Estimated by a model fitted to DFT

formula, symmetry, case, functional, remark, result
MgO, Fm-3m, substitutional Li on the Mg sublattice next to a K atom at an interstitial site, ML-predicted HSE06, shallow levels aren't counted, transition level above valence band (+1/0) 0.16 eV
bulk hexagonal BN, -, B on N's site next to K on B's site, ML-estimated HSE06, shallow levels aren't counted, location of ε(+2/+1) above the valence band edge 0.79 eV